# Output of a DFT surrogate (not simulated directly)

ML-PBE0, of the electrons alone, at long wavelengths run on B2O3 in R-3c finished: refraction index = 1.57
ML-DFT-HSE06 run on CsPrW2O8 in Pccm finished: refraction index = 1.9
ML-DFT-HSE06 run on melilite-type La2Be2GeO7 finished: refraction index = 1.9
ML-DFT-HSE06 run on Mg3CoSn4F24 in C2/m finished: refraction index = 1.43
ML-DFT-HSE06 run on TlCuF3 in Pnma finished: refraction index = 1.8
ML-HSE06, of the electrons alone, at long wavelengths run on SrYTiTaO4N2 in P21 finished: refraction index = 2.4
ML-DFT-HSE06 run on KGdS2 in R-3m finished: refraction index = 2.1
ML-r2SCAN, of the electrons alone, at long wavelengths run on Sr4LaSc2BO10 in P21/c finished: refraction index = 2.0
ML-r2SCAN and r2SCAN+rVV10 run on In7As5Te3 in R3m finished: refraction index = 3.4
ML-r2SCAN0, of the electrons alone, at long wavelengths run on SrCaZnF6 in P-31c finished: refraction index = 1.40
ML-DFT-r2SCAN run on LiCa(SO4)F in Pnma finished: refraction index = 1.55
ML-r2SCAN, of the electrons alone, at long wavelengths run on Nd3Ga5PbO14 in P3 finished: refraction index = 2.1